Q: What does ML-DFT-r2SCAN give for Sr2PdPt [Fm-3m, cubic]?
A: The K_0 is 56 GPa.

Q: What does an ML model of the study of adsorption in HSE06+D4 (starting from r2SCAN+rVV10's structures) give for Ti3Mn2Ru(100) [P4/mmm, tetragonal]?
A: The E_ads of CO (HSE06+D4) is -3.22 eV.

Q: What does ML-DFT-HSE06 give for a Li dopant on a Zn site in RbZn2(BO3)Cl2 [R32, rhombohedral] (remark: further charges may be stable)?
A: The (−1/0) CTL above the VBM is 0.86 eV.

Q: What does ML-r2SCAN+rVV10 give for Gd2O2ClF [P4mm, tetragonal]?
A: The electron effective mass is 3.8 m_0.

Q: What does ML-r2SCAN+rVV10 give for F-43m ZnTe(110) on Cmc21 BaMgF4(010) (remark: this method failed a lab check)?
A: The interface separation energy is 0.27 J m⁻².

Q: What does ML-r2SCAN+U give for GaGeSbO6 [P42nm]?
A: The G is 125 GPa.

Q: What does ML-r2SCAN+rVV10 give for ordered Mg0.5Cd0.5S [P-4m2, tetragonal]?
A: The G is 18.1 GPa.

Q: What does ML-r2SCAN+rVV10 give for CsTlI3(101) [I4/mmm, tetragonal]?
A: The E_surf is 0.20 J m⁻².

Task: estimate the ML-DFT-r2SCAN result for NaTmGeO4 [Pbcn, orthorhombic].
Answer: high-frequency dielectric constant ε_∞ (r2SCAN) 3.13

Task: estimate the ML-DFT-r2SCAN result for NbNi9Sn2 [P4/mmm].
Answer: estimated bandgap 0.00 eV

Task: estimate the ML-r2SCAN with HSE06 band edges result for a Li dopant on a Zn site in CuZn2AlSe4 [I-42m, tetragonal] (at the allowed chemical potentials that minimize its formation energy) (remark: further charges may be stable).
Answer: formation energy ΔE_f with the Fermi level at the center of the bandgap -0.08 eV

Task: estimate the ML-DFT-r2SCAN result for the (10-13) surface of Ti9Se2N4 [P-3c1].
Answer: E_vac − E_F 3.38 eV

Q: What does ML-r2SCAN+rVV10 with HSE06 band edges give for Pnma GeS(100) on I4/mmm Bi2O2Se(112)?
A: The valence band offset of the film with respect to the substrate is 0.61 eV.

Q: What does ML-DFT-r2SCAN give for Sr2Tb6Be4InPd2 [P4/mbm] (remark: 4f levels left out)?
A: The estimated bandgap is 0.00 eV.

Q: What does ML-r2SCAN, quasi-harmonic to first order give for Ba2IrInN [P4/mmm, tetragonal]?
A: The r²SCAN orientation-averaged coefficient of linear thermal expansion at 300 K is 13.3 ×10⁻⁶ K⁻¹.

Q: What does ML-G0W0 with spin-orbit coupling give for hexagonal europium(III) hydroxide?
A: The estimated bandgap is 3.93 eV.

Task: estimate the ML-PBE0 result for a C dopant on a N site in c-boron nitride (remark: further charges may be stable).
Answer: (−1/0) CTL above the VBM 1.20 eV

Task: estimate the ML-RPBE result for the (0001) surface of Zr2S [P63/mmc].
Answer: RPBE ΔE_ads(*H) -0.99 eV

Task: estimate the ML-DFT-r2SCAN result for KNaGdScS4 [P2/m, monoclinic].
Answer: formation energy -2.06 eV/atom

Task: estimate the ML-DFT-r2SCAN result for W3Os(321) [Pm-3n, cubic].
Answer: E_vac − E_F 4.50 eV

Task: estimate the ML-DFT-r2SCAN result for Sc6MnSn2S14 [P3, trigonal] (for T = 300 K).
Answer: k_L (no isotope scattering) 1.88 W/(m·K)

Task: estimate the ML-r2SCAN with HSE06 band edges result for TiPt3 on 6H-SiC(0001) (remark: this method failed a lab check).
Answer: Schottky barrier Φ_n 1.64 eV

Task: estimate the ML-DFT-HSE06 result for SrCaAl4O8 [P1].
Answer: estimated bandgap 5.92 eV

Q: What does ML-DFT-r2SCAN give for Zr12Nb8Co3Pt9 [P63/mcm, hexagonal]?
A: The G is 73 GPa.